Wherever a method is named below, the value is a machine-learned estimate of what it would give, not a calculation or measurement. Some random noise has been added.

Evaluating the neutral complex binding energy for the 1NN complex of the In vacancy with an extra O atom between lattice sites in InP with ML-estimated HSE06 gives about 1.9 eV.
Turning to a single Li interstitial attached to the vacancy-dopant cluster Se2V in silicon, the ML-estimated HSE06 trap binding energy (last interstitial only, all species neutral, positive if trapped) amounts to 1.7 eV.
In ML-estimated r2SCAN+rVV10, the relaxed work of adhesion associated with the Rh(001)/rutile-type SnO2(110) interface after the addition of C at a dose of 1.3e15 cm^-2 (remark: this method failed a lab check: a work of adhesion's change between two substrates) is 1.4 J/m2.
Density functional theory with ML-estimated r2SCAN+rVV10 puts the work of separation for an overlayer of Ti(0001) on β-YF3-type YF3(001) with an amount of C equivalent to 0.58 ML at the buried interface (remark: this method failed a lab check: a work of adhesion's change between two substrates) at 1.8 J/m².
If you need the segregation energy (minimum dopant energy over interface sites minus its energy within the semiconductor) for substitutional Zn placed at the LaGe-on-Ge(110) interface (remark: an idealized interface), ML-estimated r2SCAN gives -0.8 eV.
With exchange and correlation described by ML-estimated r2SCAN, the segregation energy (best interface site versus semiconductor bulk, negative values favour pile-up) for the Ti interstitial in the interfacial region of PtSn2/Si(001) (remark: an idealized interface) is about -1.3 eV.
Note on an extra Co atom between lattice sites in the first coordination shell of the F_i defect in SiGe, ordered as zinc blende (the real alloy is random): neutral-state binding energy with ML-estimated HSE06 is 0.97 eV.
The short answer is that the ML-estimated HSE06 complex binding energy (sum of the two neutral formation energies minus that of the neutral pair) for Pt at a site normally held by B and the F_N substitutional defect in adjacent positions in the bulk hexagonal BN lattice is 5.7 eV.
With the ML-estimated HSE06 functional, the defect-defect binding energy for La on the Si sublattice with one Y atom in place of a host Si atom as its nearest neighbour in Si (remark: all defects neutral) works out to 2.41 eV.
The entry for the EuSi2/Si(110) heterointerface hosting the Zn_Si substitutional defect (remark: an idealized interface) records the ML-estimated r2SCAN interface segregation energy (referenced to the dopant inside the semiconductor, negative if the best interface site attracts it) as -1.83 eV.
If you need the complex binding energy (sum of the two neutral formation energies minus that of the neutral pair) for the nearest-neighbour configuration of Au occupying one Si site and substitutional Ta in silicon, ML-estimated HSE06 gives about 1.74 eV.
The entry for a complex of a single Li interstitial and the Ru-on-Si substitution at nearest-neighbour separation in Si records the ML-estimated HSE06 neutral-state binding energy as 1.2 eV.
We consider wurtzite BeO containing one B atom in an interstitial position and the C_i defect as nearest neighbours, for which the ML-estimated HSE06 complex binding energy (sum of the two neutral formation energies minus that of the neutral pair) is 4.7 eV.
As for the O_i defect immediately neighbouring substitutional P on the Ge site in SiGe (F-43m), the binding energy (drop in energy from two distant neutral defects to one neutral pair) with ML-estimated HSE06 comes out at about 0.75 eV.
For the vacancy-centred Se2Sn2V cluster in silicon, the vacancy-dopant cluster binding energy (amount by which the neutral cluster lies below all its isolated neutral parts) expected from ML-estimated HSE06 is 7.00 eV.
Applied to Mn at an interstitial site at the interface that Si(001) forms with Lu (remark: an idealized interface), ML-estimated r2SCAN gives the interfacial dopant segregation energy as -2.39 eV.
